Within ML-r²SCAN, O in Al at 450 K is found to have a free energy of segregation to grain boundaries of -0.35 eV.
Sc solute in Co at 700 K was studied in ML-r²SCAN, where its free energy of segregation to grain boundaries equals -0.78 eV.
Within ML-r²SCAN, Ga solute in Rh at 700 K is found to have a free energy of segregation to grain boundaries of -0.32 eV.
Within ML-r²SCAN, Ba solute in Mo at 450 K is found to have a free energy of segregation to grain boundaries of -2.56 eV.
Within ML-r²SCAN, Mo solute in Ru at 600 K is found to have a free energy of segregation to grain boundaries of -0.15 eV.
Within ML-r²SCAN, I in Cu at 400 K is found to have a free energy of segregation to grain boundaries of -1.32 eV.
Re solute in Mo at 400 K was studied in ML-r²SCAN, where its free energy of segregation to grain boundaries equals -0.37 eV.
Pt solute in hcp Co at 600 K was studied in ML-r²SCAN, where its free energy of segregation to grain boundaries equals -0.24 eV.
Within ML-r²SCAN, F in Al at 550 K is found to have a free energy of segregation to grain boundaries of -0.76 eV.
Within ML-r²SCAN, Zn solute in Al at 800 K is found to have a free energy of segregation to grain boundaries of -0.16 eV.
Within ML-r²SCAN, Zr solute in Au at 400 K is found to have a free energy of segregation to grain boundaries of -0.24 eV.
P solute in Co at 600 K was studied in ML-r²SCAN, where its free energy of segregation to grain boundaries equals -0.87 eV.
Within ML-r²SCAN, Sb solute in Ni at 550 K is found to have a free energy of segregation to grain boundaries of -0.74 eV.
Within ML-r²SCAN, Sr solute in Ir at 450 K is found to have a free energy of segregation to grain boundaries of -2.29 eV.
Pd solute in Al at 450 K was studied in ML-r²SCAN, where its free energy of segregation to grain boundaries equals -0.39 eV.
Within ML-r²SCAN, Ru solute in Al at 700 K is found to have a free energy of segregation to grain boundaries of -0.48 eV.